{"compound": "β-(Al0.25Ga0.75)2O3–β-(Al0.625Ga0.375)2O3 heterointerface (substrate: β-Al1.5In0.5O3(001))", "method": "an ML model of a dielectric-dependent hybrid + SOC", "remark": "this method failed a lab check", "ΔE_v (β-Al0.5Ga1.5O3 relative to β-Al1.25Ga0.75O3) [eV]": 0.22}
{"compound": "La0.5Y0.5Al0.5Sc0.5O3/CaSnO3 on SrTiO3(001)", "method": "an ML model of a dielectric-dependent hybrid + SOC", "remark": "this method failed a lab check", "ΔE_v (La0.5Y0.5Al0.5Sc0.5O3 relative to CaSnO3) [eV]": 0.74}